Calculated results with some random noise added

crystal & symmetry & case & theory & result \\
\hline
zirconium silicate (ZrSiO$_4$) & I4$_1$/amd, #141 & H in an interstitial position neighboring H in an interstitial position & approximate HSE06 & transition level above valence band (0/-2) 5.14 eV \\
zinc telluride (ZnTe) & - & Cl at the Te position neighboring Cl at the Te position & approximate HSE06 & binding energy (positive if they attract) (Fermi level at the valence band's top) -0.54 eV \\